Machine-learning estimates, not calculations

When a film of tetragonal Hf5Te4(110) on cubic ZrC(100) is calculated with ML-predicted r2SCAN+rVV10, the work of separation W_sep is 1.3 J m-2.